# Approximate values from a learned model for materials that may not exist

Mo₂AcMnO₈ (I-4) was studied in ML-r²SCAN+U, where its average electron effective mass equals 7.0 m_e. Ga₂RaBr₆ (R3) was studied in ML-r²SCAN+rVV10, where its average electron effective mass equals 0.93 m_e. AlIn₂As₃ (C222₁) was studied in ML-r²SCAN+rVV10, where its average electron effective mass equals 0.076 m_e. Within ML-r2SCAN, ZnSnF₆ (R-3m) is found to have an average electron effective mass of 0.52 m_e. V₄InCoO₁₀ (Amm2) was studied in ML-r²SCAN+U, where its average electron effective mass equals 5.9 m_e. Within ML-r²SCAN+U, Ba3Mg5Mn5Ti3O24 (P1) is found to have an average electron effective mass of 6.7 m_e. Within ML-r2SCAN, AgZn3InTe5 (P1) is found to have an average electron effective mass of 0.107 m_e. Within ML-r²SCAN+rVV10, HfK₂I₃Br₃ (C2/m) is found to have an average electron effective mass of 1.87 m_e. Ag2MnZr2O6 (P-31m) was studied in ML-r2SCAN, where its average electron effective mass equals 0.64 m_e. ordered K₀.₅Rb₀.₅GdTe₂ (P-6m2) was studied in ML-r²SCAN+rVV10, where its average electron effective mass equals 0.69 m_e. CdC₂O₂N₂H₆Br₂ (P-1) was studied in ML-r²SCAN+rVV10, where its average electron effective mass equals 1.50 m_e. Ca₃NF₃ (P2₁/m) was studied in ML-r²SCAN+rVV10, where its average electron effective mass equals 0.64 m_e. Within ML-r²SCAN+U, Mn₅Si₃O₁₂ (I4₁/a) is found to have an average electron effective mass of 17.8 m_e. SmGaS3 (Pnma) was studied in ML-r2SCAN, where its average electron effective mass equals 0.66 m_e. AuAg₂PSe₄ (Pmn2₁) was studied in ML-r²SCAN+rVV10, where its average electron effective mass equals 0.162 m_e. Within ML-r²SCAN+U+rVV10, Ag₂TlMn₂LiI₄Cl₆ (C2/m) is found to have an average electron effective mass of 0.89 m_e. PtZn₃O₅ (P-1) was studied in ML-r2SCAN, where its average electron effective mass equals 0.69 m_e. CdK₂RbF₅ (I4/mcm) was studied in ML-r²SCAN+rVV10, where its average electron effective mass equals 0.64 m_e. CuLa2OsO6 (P21/c) was studied in ML-r2SCAN, where its average electron effective mass equals 3.3 m_e. GdKS₄ (P4/nbm) was studied in ML-r²SCAN+rVV10, where its average electron effective mass equals 0.81 m_e. Mg3SrCo4O12 (Pm) was studied in ML-r²SCAN+U, where its average electron effective mass equals 11.6 m_e. Within ML-r²SCAN+U, Zr₃SiO₈ (P-43m) is found to have an average electron effective mass of 2.28 m_e. GaAuO₂ (P6₃/mmc) was studied in ML-r2SCAN, where its average electron effective mass equals 0.40 m_e. Within ML-r2SCAN, PbSr₂ (Pnma) is found to have an average electron effective mass of 0.186 m_e. Within ML-r2SCAN, Y₃NO₃ (Pnma) is found to have an average electron effective mass of 0.59 m_e. Within ML-r2SCAN, Bi₄CaO₆Br₂ (P-1) is found to have an average electron effective mass of 0.53 m_e. Within ML-r2SCAN, NaPb4Sc10O18ClF2 (P21/c) is found to have an average electron effective mass of 1.13 m_e. Within ML-HSE06 with spin-orbit coupling where it matters, over all directions, V₂Ba₂O₇ (C2/c) (carriers: electrons) is found to have an average electron effective mass of 7.0 m_e. HfAg₂Te₃ (P-1) was studied in ML-r²SCAN+rVV10, where its average electron effective mass equals 0.72 m_e. Within ML-r2SCAN, Lu₂BaGe₂Se₄O₄ (P6₃) is found to have an average electron effective mass of 0.47 m_e. Within ML-r2SCAN, RuAs4 (C2/c) is found to have an average electron effective mass of 0.40 m_e. Within ML-r2SCAN, Nb₅EuK₂O₁₅ (Pbam) is found to have an average electron effective mass of 18.8 m_e.